These calculated values have been blurred a little, so none is exact

Calculations on Ag migration by the interstitial mechanism in SiC in F-43m (3C, charge +1) with approximate HSE06 yield a migration barrier in all three dimensions of 1.5 eV. With approximate r2SCAN, we obtain for Na hopping between interstitial positions in α-quartz GeO2 (q=+1) (remark: 1 of the search's elastic bands or relaxations gave no result, which could hide a lower path) a migration barrier height along [0 0 1] of 0.26 eV. Calculations on S hopping between interstitial positions in diamond-cubic Ge (q=0) with approximate HSE06 yield a migration barrier in all three dimensions of 1.63 eV. Calculations on Hf hopping between interstitial positions in zinc blende AlAs (q=+1, unpaired electrons: 3) with approximate r2SCAN (remark: If the spin changes on the way, to 1 unpaired electrons, the barrier in r2SCAN could be as low as 1.39 eV) yield a migration barrier in all three dimensions of 2.37 eV.